Predictions of a model fitted to DFT for materials that may not exist (not first-principles results).

Calculations on SrGe4(100) in C2/m with ML-r2SCAN meta-GGA yield an electron work function of 3.72 eV.
Calculations on ZrCrGe(100) in Pnma with ML-r2SCAN meta-GGA yield an electron work function of 3.50 eV.
Calculations on MoGaPd(111) in Cmcm with ML-r2SCAN meta-GGA yield an electron work function of 4.52 eV.
With ML-r2SCAN meta-GGA, we obtain for the (103) surface of SmNbGe12 in I4/mmm an electron work function of 4.31 eV.